At the ML-r2SCAN+rVV10 with HSE06 band edges level, hafnium(0001) on a disilicon dinitride oxide (110) substrate shows an electron injection barrier of 3.35 eV.